Surrogate-model predictions

{"formula": "cubic PdCu3(111) on top of tetragonal TaRu(101)", "xc": "ML-predicted r2SCAN+rVV10", "ideal work of separation (W_sep) [J/m2]": 4.34}
{"formula": "hexagonal thallium(0001) on top of rhombohedral barium hexafluorosilicate (11-20)", "xc": "ML-predicted r2SCAN+rVV10", "remark": "this method failed a lab check: work of separation", "ideal work of separation (W_sep) [J/m2]": 0.29}
{"formula": "orthorhombic chrome carbide (101) on top of rhombohedral SnSb2Te4(0001)", "xc": "ML-predicted r2SCAN+rVV10", "remark": "this method failed a lab check: work of separation", "ideal work of separation (W_sep) [J/m2]": 1.71}
{"formula": "cubic ZrRu(100) on top of orthorhombic Sr3SiO(010)", "xc": "ML-predicted r2SCAN+rVV10", "remark": "this method failed a lab check: work of separation", "ideal work of separation (W_sep) [J/m2]": 1.54}
{"formula": "P42/mnm MgF2(100) on Pmmm KAuO2(011)", "xc": "ML-predicted r2SCAN+rVV10", "ideal work of separation (W_sep) [J/m2]": 0.7}
{"formula": "film of molybdenum(110) on B-terminated ditungsten boride (001)", "xc": "ML-predicted r2SCAN+rVV10", "remark": "this method has passed no lab check, and failed one on pairs that react", "separation work [J/m2]": 5.4}
{"formula": "I4/mcm Ta2Ni(110) on P63/mmc LiNbO2(0001)", "xc": "ML-predicted r2SCAN+rVV10", "remark": "this method failed a lab check: work of separation", "ideal work of separation (W_sep) [J/m2]": 1.46}
{"formula": "cubic zinc selenide (111)A on top of trigonal lanthanum oxysulfide (0001)", "xc": "ML-predicted r2SCAN+rVV10", "ideal work of separation (W_sep) [J/m2]": 0.89}
{"formula": "P4/mmm CoPt(101) on Cmcm InPO4(010)", "xc": "ML-predicted r2SCAN+rVV10", "remark": "this method failed a lab check: work of separation", "ideal work of separation (W_sep) [J/m2]": 0.78}
{"formula": "Sb(0001) on B-ended AlB2(0001) (aluminium diboride structure)", "xc": "ML-predicted r2SCAN+rVV10", "remark": "this method has passed no lab check, and failed one on pairs that react", "separation work [J/m2]": 0.51}
{"formula": "cubic SmRh(110) on top of cubic lithium selenide (110)", "xc": "ML-predicted r2SCAN+rVV10", "remark": "this method failed a lab check: work of separation", "ideal work of separation (W_sep) [J/m2]": 1.02}
{"formula": "Pnma SrCaGe(100) on F-43m GaN(110)", "xc": "ML-predicted r2SCAN+rVV10", "ideal work of separation (W_sep) [J/m2]": 1.53}
{"formula": "Pnma PtGe(001) on I41/amd HfSiO4(110)", "xc": "ML-predicted r2SCAN+rVV10", "remark": "this method failed a lab check: work of separation", "ideal work of separation (W_sep) [J/m2]": 0.54}
{"formula": "trigonal dititanium oxide (01-11) on top of cubic niobium carbide (100)", "xc": "ML-predicted r2SCAN+rVV10", "ideal work of separation (W_sep) [J/m2]": 2.96}
{"formula": "cubic gold(100) on top of cubic lithium sulfide (111)", "xc": "ML-predicted r2SCAN+rVV10", "remark": "this method failed a lab check: work of separation", "ideal work of separation (W_sep) [J/m2]": 0.73}
{"formula": "tetragonal magnesium antimonate (001) on top of rhombohedral KLaTe2(10-14)", "xc": "ML-predicted r2SCAN+rVV10", "ideal work of separation (W_sep) [J/m2]": 1.67}